ML estimates for materials that may not exist.

With ML-r²SCAN, we obtain for Cs2PaMnO7 (Ama2) a max. energy harvesting FoM of 0.92 GPa.